Estimated by a model fitted to DFT

C40 TaGe2(0001) deposited on monoclinic MoO2(10-1) / ML-predicted r²SCAN+rVV10 / work of separation 1.8 J/m²
tetragonal MgSiAs2(001) deposited on orthorhombic SiSe2(010) / ML-predicted r²SCAN+rVV10 / work of separation 0.3 J/m²
orthorhombic IrGe(101) deposited on hexagonal Ti5Si3(10-11) / ML-predicted r²SCAN+rVV10 / work of separation 4.2 J/m²
tetragonal Mo5Ge3(100) deposited on tetragonal Fe2B(001) / ML-predicted r²SCAN+rVV10 / work of separation 3.5 J/m²
tetragonal PrOI(001) deposited on tetragonal Ca3BN3(110) / ML-predicted r²SCAN+rVV10 / work of separation 0.3 J/m²
B2 YAg(110) deposited on trigonal TiTe2(0001) / ML-predicted r²SCAN+rVV10 / work of separation 1.6 J/m²
rhombohedral PdCoO2(01-15) deposited on hexagonal CdS(0001)B / ML-predicted r²SCAN+rVV10 (remark: this method failed a lab check: work of separation) / work of separation 1.7 J/m²
hexagonal Ti2InN(0001) deposited on cubic AlP(110) / ML-predicted r²SCAN+rVV10 (remark: this method failed a lab check: work of separation) / work of separation 3.1 J/m²
fcc Pt(111) deposited on tetragonal TiAl(001) / ML-predicted r²SCAN+rVV10 / work of separation 6.3 J/m²
FeB-type ZrGe(001) deposited on cubic Co2MnSi(110) / ML-predicted r²SCAN+rVV10 / work of separation 2.9 J/m²
cubic TbHg(100) deposited on perovskite GdGaO3(100) / ML-predicted r²SCAN+rVV10 (remark: this method failed a lab check: work of separation) / work of separation 2 J/m²
SrMoO4(112) covered by Zr(0001) / ML-predicted r²SCAN+rVV10 (remark: this method failed a lab check: a work of adhesion's change between two substrates) / work of separation 2.5 J/m²
Im-3m Mo(110) on I-42d MgSiAs2(110) / ML-predicted r²SCAN+rVV10 (remark: this method failed a lab check: work of separation) / work of separation 2.7 J/m²
Pnma Ca2Sn(001) on P63mc GaN(10-10) / ML-predicted r²SCAN+rVV10 / work of separation 1.4 J/m²
cubic Rb2TeCl6(100) deposited on cubic KBr(100) / ML-predicted r²SCAN+rVV10 / work of separation 0.2 J/m²
D03 Fe3Al(110) deposited on cubic DyH2(110) / ML-predicted r²SCAN+rVV10 / work of separation 2.1 J/m²